# Surrogate-model predictions (not calculations)

ML-r2SCAN+rVV10 gives amorphous Ti73Al17Y6Hf4 oxide (remark: a learned potential made the glass) a Young's modulus of elasticity of 132 GPa.
ML-r2SCAN+rVV10 predicts that amorphous Hf-Al-Zr-O (cation ratio Hf:Al:Zr = 68:17:15) (remark: a learned potential made the glass) has a Young's modulus of elasticity of 151 GPa.
ML-r2SCAN+rVV10 gives amorphous S73Bi20Hf4La3 oxide (remark: a learned potential made the glass) a Young's modulus of elasticity of 45.6 GPa.
ML-r2SCAN+rVV10 gives amorphous Si$_{31.1}$Al$_{10.4}$O$_{20.5}$N$_{38.1}$ (remark: a learned potential made the glass) a Young's modulus of elasticity of 199 GPa.